Machine-learning estimates, not calculations

crystal, functional, remark, interface separation energy [J m-2]
KLuS2 (10-11) covered by AuZn (100), ML-estimated r²SCAN+rVV10, this method failed a lab check: work of separation, 0.61
AgBr (111) covered by CuGaO2 (01-12), ML-estimated r²SCAN+rVV10, -, 0.53
R-3m PdCoO2(01-12) on Pm-3m Ti3AlN(100), ML-estimated r²SCAN+rVV10, -, 3.36
MgTa2O6 (100) covered by Ca4Sb2O (001), ML-estimated r²SCAN+rVV10, -, 0.89